Estimated by a model fitted to DFT

[ML-predicted r²SCAN+rVV10] Co(100) (Fm-3m) on a CaTiO3(010) (Pnma) substrate (remark: this method failed a lab check: work of separation): work of separation = 1.83 J/m²
[ML-predicted r²SCAN+rVV10] ZrTe3(001) (P2_1/m) on a SnO2(100) (P4_2/mnm) substrate (remark: this method failed a lab check: work of separation): work of separation = 0.36 J/m²